# Values estimated by a neural network for real and hypothetical materials

| compound | symmetry | case | theory | vacuum work function [eV] |
|---|---|---|---|---|
| Au2La | Fd-3m, No. 227 | (311) slab | ML-r2SCAN+rVV10 | 3.3 |